# Values estimated by a neural network for materials that may not exist

* Li₆O₂(O₂) (space group F-43m, No. 216): ML-DFT (r2SCAN) enthalpy of formation -1.73 eV atom⁻¹
* amorphous Si₀.₆₈Bi₀.₃₂O₁.₈₄: ML-r²SCAN with HSE06's shift (remark: a learned potential made the glass; this method failed a lab check) estimated Tauc gap energy ET 4.49 eV
* LiTaO3 (space group P21/c), Ta migration by the vacancy mechanism, charge: 2, path: the easiest: ML-r²SCAN on a learned potential's paths activation energy for migration 2.52 eV
* TiB on GaN (000-1): ML-r²SCAN with HSE06 band edges (remark: this method failed a lab check) electron barrier height 0.27 eV
* a-Tb₀.₈Si₀.₂O₁.₆ on a 4H-SiC substrate: ML-r²SCAN with hybrid band edges (remark: a learned potential made the glass; this method failed a lab check; 4f levels left out) conduction-band offset ΔEc (Tb₀.₈Si₀.₂O₁.₆ minus 4H-SiC) 0.65 eV
* PtMg3 (space group P42/mnm): ML-DFT (r2SCAN) average linear thermal expansivity at room temperature 13.0 ×10⁻⁶ K⁻¹
* P42/mnm MnF2(100) on R-3 La4Ti3O12(10-14): ML-r²SCAN+rVV10 with HSE06 band edges ΔEv (MnF₂ relative to La₄Ti₃O₁₂) 0.43 eV
* Cu₂CdSnTeSe₃ (space group Cm, No. 8), H interstitial defect, in the growth environment that most promotes this defect: ML-r²SCAN+rVV10 with HSE06 band edges (remark: further charges may be stable) E_form (EF at midgap) 1.48 eV
* Zr₂Cu₃ (space group I4/mmm, No. 139): ML-DFT (r2SCAN) estimated band gap 0.00 eV
* amorphous SiO2/HfO2 with an oxide layer of 50% Lu and 50% Yb: ML-DFT (r2SCAN) (remark: a learned potential made the glass; this method failed a lab check; the HfO2 is largely crystalline) ΔVt -0.262 V
* LuGaTe₃ (space group Pnma, No. 62), neutral missing Te atom, Te-rich conditions: ML-HSE06+D3 formation energy E_f 2.19 eV
* Cs₂WF₆ (space group I4/mmm, No. 139): ML-r²SCAN+U bulk elastic modulus 20.9 GPa
* KMnScCl₆ (space group P-31c, No. 163): ML-r²SCAN+U enthalpy of formation -2.16 eV atom⁻¹
* NbGe₂ on InGaP₂ (001): ML-r²SCAN with HSE06 band edges (remark: this method failed a lab check) electron barrier height 0.84 eV
* TiMo6S8 (space group R-3), (0001) surface, from the bulk band edges: ML-hybrid DFT (HSE06) ionization potential 5.21 eV
* LaTmTe3 (space group P1), at 300 K: ML-r²SCAN+rVV10 lattice contribution to thermal conductivity in the isotopically pure limit 1.33 W/mK
* AgBiNi₂F₈ (space group I422, No. 97): ML-r²SCAN and HSE06 εs 10.6
* KAl3SnP4 (space group Aea2), at 300 K: ML-r²SCAN+rVV10 lattice contribution to thermal conductivity in the isotopically pure limit 5.1 W/mK
* amorphous silicon tantalum oxide (Ta/(Si+Ta) = 0.04): ML-DFT (r2SCAN) (remark: a learned potential made the glass) formation energy E_f -2.92 eV atom⁻¹
* Al₀.₆₈₇₅Ga₀.₃₁₂₅As₀.₃₇₅Sb₀.₆₂₅/In₀.₁₂₅Al₀.₆₈₇₅Ga₀.₁₈₇₅As₀.₃₁₂₅P₀.₆₈₇₅ interface on GaAs(001): ML-HSE06 + spin-orbit coupling (remark: this method failed a lab check) ΔEc (In₀.₁₂₅Al₀.₆₈₇₅Ga₀.₁₈₇₅As₀.₃₁₂₅P₀.₆₈₇₅ relative to Al₀.₆₈₇₅Ga₀.₃₁₂₅As₀.₃₇₅Sb₀.₆₂₅) -0.12 eV
* Y₃Ge₅ (011) [Fdd2] on a SrHfO₃ (010) [Pnma] substrate: ML-r²SCAN+rVV10 (remark: this method failed a lab check) work of separation (WoS) 1.31 J/m²
* Ba₂YNbO₆ (space group P2₁/c, No. 14), missing O atom: ML-hybrid DFT (HSE06) (remark: further charges may be stable) transition level ε(0/+) measured from the VBM 4.23 eV
* interface between crystalline Ru₃Tc and a-ZrO₂: ML-DFT (r2SCAN) (remark: a learned potential made the glass; this method failed a lab check) Φm,eff 4.41 eV
* Ti₅TaIr₆ (110) surface (space group Immm, No. 71): ML-RPBE adsorption energy of CO calculated with the RPBE functional -1.71 eV